# Surrogate-model predictions for real and hypothetical materials (not calculations)

ML-r²SCAN run on La3YTi4O13 (P-1), (010) surface finished: surface energy = 1.23 J/m²
ML-r²SCAN run on Fe3Ge (P63/mmc), (11-20) surface finished: surface energy = 1.72 J/m²
ML-r²SCAN+rVV10 run on Ca6PtTe2(0001) surface (P-62m, No. 189) finished: surface energy = 0.65 J/m²
ML-r²SCAN run on Ca3Zr3NiS2N8(110) surface (Cm, No. 8) finished: surface energy = 1.14 J/m²